Machine-learning estimates for real and hypothetical materials (not calculations):

Within ML-r2SCAN+rVV10, amorphous C₇₆H₁₀N₈Si₆ (3.075 g/cc) (remark: a learned potential made the glass) is found to have a formation energy of 0.41 eV/atom.

Within ML-r2SCAN+rVV10, amorphous (La₂O₃)₀.₃₈₉(SiO₂)₀.₃₈₉(MgO)₀.₂₂₂ (remark: a learned potential made the glass) is found to have a formation energy of -3.47 eV/atom.